Crystal	Space group	Method	Spin-splitting energy ΔE (VB) [meV]
Al4Ga2Ge3Se3	I-42d	ML-r2SCAN + spin-orbit coupling	0.19
laurionite-type barium hydroxide iodide	-	ML-r2SCAN + spin-orbit coupling	0.00
Hg2InLiGe2S8	I-42m	ML-r2SCAN + spin-orbit coupling	0.25
Ru2Rb3Cl9	P63/mmc	ML-r2SCAN + spin-orbit coupling	0.00
Na4La3ScS8	Cccm	ML-r2SCAN + spin-orbit coupling	0.00
SnCaBaO4	Cmcm	ML-r2SCAN + spin-orbit coupling	0.00
Al2MgI8	C2/m	ML-r2SCAN + spin-orbit coupling	0.00
Rb2SeI4Cl2	Pmna	ML-r2SCAN + spin-orbit coupling	0.00
Ba3GeC22I14Cl2	C2	ML-r2SCAN + spin-orbit coupling	8.40
BaBiAlS4	P21/m	ML-r2SCAN + spin-orbit coupling	0.00
Cd2Ba3H4O10	C2/m	ML-r2SCAN + spin-orbit coupling	0.00
Si2O9P2	Cmce	ML-r2SCAN + spin-orbit coupling	0.00